Learned estimates of DFT results for possibly hypothetical materials (not calculations)

ML-r²SCAN+rVV10 run on Li2MgSiS4 (Pmn21) finished: ΔH_f = -1.3 eV per atom
ML-r²SCAN with hybrid band edges run on TiTe1.45N0.36/4H-SiC interface (remark: a learned potential made the glass; this method failed a lab check) finished: conduction band discontinuity ΔE_c (positive if higher in Ti1Te1.45N0.36) = 0.2 eV
ML-r2SCAN meta-GGA run on Cr2Pt2N (P63/mmc), neutral Va_N center, nitrogen-rich environment finished: defect formation enthalpy ΔH_f = 1.9 eV
an ML model of a learned potential run on melt-quenched amorphous Si–Al–O–N (28.8 at.% Si, 6.3 at.% Al, 60.3 at.% O and 4.5 at.% N) finished: ρ_mass = 2.3 g/cm³